Estimated by a model fitted to DFT

InGaZnO4, P atom at an interstitial site, q = +1, ordered crystalline | ML-r2SCAN | long-range migration barrier 1.15 eV